# Output of a DFT surrogate for materials that may not exist (not simulated directly)

At the ML-r2SCAN+rVV10 with HSE06 band edges level, interstitial Te in RbNaTe [P4/nmm] (in the growth that favours it most) (remark: further charges may be stable) shows a defect formation energy with E_F halfway between the VBM and CBM of 1.35 eV.
At the ML model of the study of a defect (r2SCAN, against HSE06's band edges) level, Ta on Si's site in Si [Cmcm] (remark: further charges may be stable) shows a defect formation energy for a midgap Fermi level, minimized over the allowed atomic chemical potentials of 4.39 eV.
According to ML-r2SCAN with HSE06 band edges, Li on Cd's site in Cd3Al3NbSi2O14 [P321] (in the growth that favours it most) (remark: further charges may be stable) has a defect formation energy with E_F halfway between the VBM and CBM of 0.86 eV.
At the ML-r2SCAN with HSE06 band edges level, Cl_S in HgZn2S3 [Fdd2] (growth conditions giving the lowest defect formation energy) (remark: further charges may be stable) shows a defect formation energy with E_F halfway between the VBM and CBM of 0.28 eV.
At the ML-r2SCAN with HSE06 band edges level, V_S in CuPS2 [C2/c] (growth conditions giving the lowest defect formation energy) (remark: further charges may be stable) shows a defect formation energy with E_F halfway between the VBM and CBM of 1.24 eV.
According to an ML model of the study of a defect (r2SCAN, against HSE06's band edges), Co on Cu's site in Nd3Cu3Bi4 [I-43d] (remark: further charges may be stable) has a defect formation energy for a midgap Fermi level, minimized over the allowed atomic chemical potentials of 0.73 eV.
At the ML model of the study of a defect (r2SCAN+rVV10, against HSE06's band edges) level, O_i in ordered Sb2Se1.5S1.5 [Pmc2_1] (remark: further charges may be stable) shows a defect formation energy for a midgap Fermi level, minimized over the allowed atomic chemical potentials of 0.92 eV.
At the ML-r2SCAN+rVV10 with HSE06 band edges level, Cd_i in KCdSb [P4/nmm] (growth conditions giving the lowest defect formation energy) (remark: further charges may be stable) shows a defect formation energy with E_F halfway between the VBM and CBM of 1.66 eV.